# Learned estimates of DFT results for known or invented materials (not calculations)

| formula | symmetry | functional | cohesive energy of the solid [eV atom⁻¹] |
|---|---|---|---|
| Rb₂HfAg₄Sn₂Te₇ | P1̄, #2 | ML-r2SCAN+rVV10 | 3.39 |
| CaNiCu | Imma | ML-r²SCAN | 3.66 |
| CsInHfBr₆ | F4̄3m, #216 | ML-r2SCAN+rVV10 | 3.60 |
| Li3SrSiS3N | P-1 | ML-r²SCAN | 4.19 |
| Sr8CuMnFe6O24 | Pm-3m | ML-r²SCAN | 5.19 |
| Cs2KCdF6 | Fm-3m | ML-r²SCAN | 3.43 |
| Ba₂CoC₄ | I4/mmm, #139 | ML-r²SCAN | 5.60 |
| PbRh₄S₈ | F4̄3m, #216 | ML-r²SCAN | 4.20 |